Machine-learning estimates, not calculations

When orthorhombic Rh₂O₃(001) covered by C15 YRh₂(110) is calculated with estimated r²SCAN+rVV10 (remark: this method failed a lab check: work of separation), the work of separation is 4.6 J/m².

When Pm-3n W(100) on Pm-3m Ca3SnO(100) is calculated with estimated r²SCAN+rVV10 (remark: this method failed a lab check: work of separation), the work of separation is 2.03 J/m².

When orthorhombic InBr(010) covered by tetragonal NbP(001) is calculated with estimated r²SCAN+rVV10 (remark: this method failed a lab check: work of separation), the work of separation is 1.66 J/m².

When cubic BaMoO₃(110) covered by body-centered tetragonal In(101) is calculated with estimated r²SCAN+rVV10, the work of separation is 0.79 J/m².

When Pm-3m Pd3Sn(111) on F-43m SiGe(110) is calculated with estimated r²SCAN+rVV10 (remark: this method failed a lab check: work of separation), the work of separation is 2.41 J/m².

When orthorhombic NaAlF₄(010) covered by β-Ag₂MoO₄(110) is calculated with estimated r²SCAN+rVV10, the work of separation is 0.47 J/m².

When rhombohedral Ni₃S₂(011̄2) covered by tetragonal WSi₂(001) is calculated with estimated r²SCAN+rVV10, the work of separation is 3.31 J/m².

We ran estimated r²SCAN+rVV10 on tetragonal AgAlS₂(101) covered by hexagonal ZrNi₃(101̄0) (remark: this method failed a lab check: work of separation) and found that its work of separation is 2.12 J/m².

When cubic V₃Si(110) covered by cubic LaCd(110) is calculated with estimated r²SCAN+rVV10, the work of separation is 2.77 J/m².

When hexagonal TiSe(101̄0) covered by orthorhombic Mo₂C(010) is calculated with estimated r²SCAN+rVV10, the work of separation is 2.47 J/m².

When monoclinic InTaO₄(010) covered by cubic BeSe(110) is calculated with estimated r²SCAN+rVV10, the work of separation is 1.15 J/m².

We ran estimated r²SCAN+rVV10 on trigonal CaCd₂P₂(0001) covered by rhombohedral Bi₂Te₂Se(0001) and found that its work of separation is 0.53 J/m².

When hexagonal Pd₂Si(112̄1) covered by L12 NbIr₃(111) is calculated with estimated r²SCAN+rVV10, the work of separation is 4.22 J/m².

When Sn(100) on NaTaO3(010) (orthorhombic perovskite structure) is calculated with estimated r²SCAN+rVV10 (remark: this method failed a lab check: a work of adhesion's change between two substrates), the work of separation is 0.48 J/m².

We ran estimated r²SCAN+rVV10 on tetragonal Hf₂Si(001) covered by cubic TiIr₃(111) and found that its work of separation is 5.21 J/m².

When Pc Ag2ZnSiS4(010) on P-3m1 MgAl2C2(10-11) is calculated with estimated r²SCAN+rVV10, the work of separation is 1.03 J/m².

When P-3m1 Tm2O2S(0001) on Immm CsS(101) is calculated with estimated r²SCAN+rVV10, the work of separation is 0.26 J/m².

When monoclinic TaSe₃(101̄) covered by α-MoB(001) is calculated with estimated r²SCAN+rVV10, the work of separation is 0.92 J/m².

We ran estimated r²SCAN+rVV10 on rhombohedral InSe(0001) covered by orthorhombic BaSiO₃(001) and found that its work of separation is 0.27 J/m².

We ran estimated r²SCAN+rVV10 on AgMg(110) on TiN(001) (rock salt structure) (remark: this method has passed no lab check, and failed one on pairs that react) and found that its work of separation is 1.17 J/m².

We ran estimated r²SCAN+rVV10 on rhombohedral AgScO₂(0001) covered by cubic ZnAl₂O₄(111) and found that its work of separation is 3.13 J/m².

We ran estimated r²SCAN+rVV10 on rhombohedral NaYS₂(101̄4) covered by tetragonal Sr₄As₂O(001) and found that its work of separation is 0.65 J/m².

When P6/mmm TaB2(10-12) on P3121 IrGe4(10-11) is calculated with estimated r²SCAN+rVV10, the work of separation is 2.65 J/m².

We ran estimated r²SCAN+rVV10 on L12 NbIr₃(100) covered by fcc Pt(110) and found that its work of separation is 5.34 J/m².